Learned estimates of DFT results for materials that may not exist

ML-r2SCAN+rVV10, quasi-harmonic to first order predicts that Cs5BaTaP4 (space group Cc) has a mean linear thermal expansion coefficient at 300 K from r2SCAN of 21.5 ×10⁻⁶ K⁻¹.
ML-r2SCAN, quasi-harmonic to first order gives Zn3NiSe3O (space group P-1) a mean linear thermal expansion coefficient at 300 K from r2SCAN of 8.0 ×10⁻⁶ K⁻¹.